amorphous Sb42Te16Se42 (at.%); ML-r2SCAN+rVV10 (remark: a learned potential made the glass); formation energy per atom (E_form): -0.1 eV/atom
amorphous La46Zn40Ge14 oxide; ML-r2SCAN+rVV10 (remark: a learned potential made the glass); formation energy per atom (E_form): -2.7 eV/atom
amorphous Co45Ti22P33 (at.%); ML-r²SCAN (remark: a learned potential made the glass); formation energy per atom (E_form): -0.6 eV/atom
amorphous Ga15Ag11Ge25S49 (at.%); ML-r2SCAN+rVV10 (remark: a learned potential made the glass); formation energy per atom (E_form): -0.3 eV/atom
amorphous ZrO2–Y2O3 (76.5 mol% ZrO2, 23.5 mol% Y2O3); ML-r2SCAN+rVV10 (remark: a learned potential made the glass); formation energy per atom (E_form): -3.8 eV/atom
amorphous Ge50Zn39Ga11 oxide; ML-r2SCAN+rVV10 (remark: a learned potential made the glass); formation energy per atom (E_form): -1.7 eV/atom
amorphous Ni41Ga30Si29 oxynitride with 32% N; ML-r2SCAN+rVV10 (remark: a learned potential made the glass); formation energy per atom (E_form): -1.7 eV/atom
amorphous Al2O3–SiO2–CaO (33.3 mol% Al2O3, 33.3 mol% SiO2, 33.3 mol% CaO); ML-r2SCAN+rVV10 (remark: a learned potential made the glass); formation energy per atom (E_form): -3.2 eV/atom
amorphous B0.55Si0.45O0.9N0.55; ML-r2SCAN+rVV10 (remark: a learned potential made the glass); formation energy per atom (E_form): -2.0 eV/atom
amorphous Si0.59La0.41O0.47N0.88; ML-r2SCAN+rVV10 (remark: a learned potential made the glass); formation energy per atom (E_form): -2.1 eV/atom
amorphous Bi2O3–PbO (39.9 mol% Bi2O3, 60.1 mol% PbO); ML-r2SCAN+rVV10 (remark: a learned potential made the glass); formation energy per atom (E_form): -1.2 eV/atom
amorphous C7Si93 (ρ = 2.456 g/cm³); ML-r2SCAN+rVV10 (remark: a learned potential made the glass); formation energy per atom (E_form): 0.3 eV/atom
amorphous Ge18Te9Se73 (at.%); ML-r2SCAN+rVV10 (remark: a learned potential made the glass); formation energy per atom (E_form): -0.1 eV/atom
amorphous B42C16H5N37 (ρ = 2.965 g/cm³); ML-r2SCAN+rVV10 (remark: a learned potential made the glass); formation energy per atom (E_form): -0.5 eV/atom
amorphous Hf54La46 oxynitride with 26% N; ML-r2SCAN+rVV10 (remark: a learned potential made the glass); formation energy per atom (E_form): -3.2 eV/atom
amorphous Sn33Te38Se29; ML-r2SCAN+rVV10 (remark: a learned potential made the glass); formation energy per atom (E_form): -0.1 eV/atom
amorphous Y13P81H6 (at.%, ρ = 1.979 g/cm³); ML-r2SCAN+rVV10 (remark: a learned potential made the glass); formation energy per atom (E_form): -0.3 eV/atom
amorphous Si28Sb63Se9 (at.%); ML-r2SCAN+rVV10 (remark: a learned potential made the glass); formation energy per atom (E_form): 0.1 eV/atom
amorphous Ge70Si30; ML-r2SCAN+rVV10 (remark: a learned potential made the glass); formation energy per atom (E_form): 0.2 eV/atom
amorphous SiO2–ZnO–TiO2 (80 mol% SiO2, 16 mol% ZnO, 4 mol% TiO2); ML-r2SCAN+rVV10 (remark: a learned potential made the glass); formation energy per atom (E_form): -2.8 eV/atom
amorphous MgO–Al2O3–ZnO–Ga2O3 (51.2 mol% MgO, 14.9 mol% Al2O3, 29.8 mol% ZnO, 4.2 mol% Ga2O3); ML-r2SCAN+rVV10 (remark: a learned potential made the glass); formation energy per atom (E_form): -2.6 eV/atom
amorphous Fe81Zr6Ba5B8 (at.%); ML-r²SCAN (remark: a learned potential made the glass); formation energy per atom (E_form): 0.1 eV/atom
amorphous Si71Ge13B9P7 oxide; ML-r2SCAN+rVV10 (remark: a learned potential made the glass); formation energy per atom (E_form): -2.7 eV/atom
amorphous HfO2–Al2O3–SiO2–ZrO2 (51.7 mol% HfO2, 14.9 mol% Al2O3, 25.3 mol% SiO2, 8 mol% ZrO2); ML-r2SCAN+rVV10 (remark: a learned potential made the glass); formation energy per atom (E_form): -3.4 eV/atom
amorphous P50Mg50 oxide; ML-r2SCAN+rVV10 (remark: a learned potential made the glass); formation energy per atom (E_form): -2.7 eV/atom
amorphous Co61Nb24Lu8Mo7; ML-r²SCAN (remark: a learned potential made the glass); formation energy per atom (E_form): 0.1 eV/atom
amorphous Si19Se58S23 (at.%); ML-r2SCAN+rVV10 (remark: a learned potential made the glass); formation energy per atom (E_form): -0.2 eV/atom
amorphous Mg69Hf25Ta6 oxide; ML-r2SCAN+rVV10 (remark: a learned potential made the glass); formation energy per atom (E_form): -3.2 eV/atom
amorphous Sb14Te60S26; ML-r2SCAN+rVV10 (remark: a learned potential made the glass); formation energy per atom (E_form): 0.0 eV/atom
amorphous SnO2-In2O3 (molar ratio 79.5:20.5); ML-r2SCAN+rVV10 (remark: a learned potential made the glass); formation energy per atom (E_form): -1.8 eV/atom
amorphous Al0.58La0.2Ti0.14Hf0.08O0.64N0.64; ML-r2SCAN+rVV10 (remark: a learned potential made the glass); formation energy per atom (E_form): -2.4 eV/atom
amorphous La45Al36Sr19 oxynitride with 16% N; ML-r2SCAN+rVV10 (remark: a learned potential made the glass); formation energy per atom (E_form): -3.1 eV/atom